- trigonal Sb2Te (0001) on top of α-Zn2SiO4 (12-3-1), lattice match 2: ML-r²SCAN+rVV10 interfacial dipole shift -0.97 eV
- rock-salt NbN (100) on top of trigonal BaMg2As2 (10-11): ML-r²SCAN+rVV10 interfacial dipole shift 0.44 eV
- R-3m RbErO2(0001) on Fm-3m SrF2(110): ML-r²SCAN+rVV10 interfacial dipole shift -0.48 eV
- orthorhombic CaZrO3 (100) on top of SiO2 (101) (P4_12_12): ML-r²SCAN+rVV10 interfacial dipole shift -2.86 eV
- scheelite ZrGeO4 (001) on top of hexagonal AlN (10-10): ML-r²SCAN+rVV10 interfacial dipole shift 0.31 eV
- Fm-3m Au(111) on Fm-3m Li2Se(110): ML-r²SCAN+rVV10 interfacial dipole shift 1.35 eV
- rutile-type RuO2 (110) on top of hexagonal ScAl3C3 (10-10): ML-r²SCAN+rVV10 interfacial dipole shift 1.45 eV
- tetragonal Ta5Si3 (211) on top of cubic ZnSe (100), lattice match 2: ML-r²SCAN+rVV10 interfacial dipole shift -1.30 eV
- orthorhombic SrCaSi (100) on top of cubic Mg2Si (110): ML-r²SCAN+rVV10 interfacial dipole shift -1.72 eV
- Fm-3m CsH(110) on R-3c InBO3(10-14): ML-r²SCAN+rVV10 interfacial dipole shift -2.46 eV
- corundum-type Cr2O3 (0001) on top of cubic BaO (100): ML-r²SCAN+rVV10 interfacial dipole shift 1.76 eV
- monoclinic Ga2O3 (100) on top of trigonal La2O2S (0001): ML-r²SCAN+rVV10 interfacial dipole shift 1.14 eV
- P21/m Pt6Si5(001) on 4H SiC(11-20): ML-r²SCAN+rVV10 interfacial dipole shift 0.10 eV
- tetragonal CdZnTe2 (100) [zincblende (110)] on top of cubic TiNiSn (110): ML-r²SCAN+rVV10 interfacial dipole shift -0.22 eV
- trigonal ZrS2 (0001) on top of triclinic HfZrO4 (001) [baddeleyite (001)]: ML-r²SCAN+rVV10 interfacial dipole shift -0.25 eV
- tetragonal WSi2 (110) on top of monoclinic ScAl3N4 (010) [wurtzite (11-20)]: ML-r²SCAN+rVV10 interfacial dipole shift 1.19 eV
- B1 LiF (100) on top of monoclinic Ga2O3 (100): ML-r²SCAN+rVV10 interfacial dipole shift -1.09 eV
- trigonal La2O2Se (01-11) on top of rhombohedral Al2O3 (0001): ML-r²SCAN+rVV10 interfacial dipole shift -0.42 eV
- orthorhombic Sb2S3 (100) on top of cubic Cs2O (110): ML-r²SCAN+rVV10 interfacial dipole shift 2.25 eV
- tetragonal FePt (001) on top of tetragonal BaTiO3 (100): ML-r²SCAN+rVV10 interfacial dipole shift -0.18 eV
- Fm-3m RbCl(100) on F-43m ZnSe(100), fit 2: ML-r²SCAN+rVV10 interfacial dipole shift -1.58 eV
- monoclinic BaBiO3 (10-1) on top of hexagonal ZnO (11-20): ML-r²SCAN+rVV10 interfacial dipole shift -0.79 eV
- Pna21 MgSiN2(100) on P-1 HfZrO4(101) [baddeleyite (-101)], fit 3: ML-r²SCAN+rVV10 interfacial dipole shift 0.12 eV
- face-centered cubic Rh (111) on top of cubic BeS (110): ML-r²SCAN+rVV10 interfacial dipole shift 0.45 eV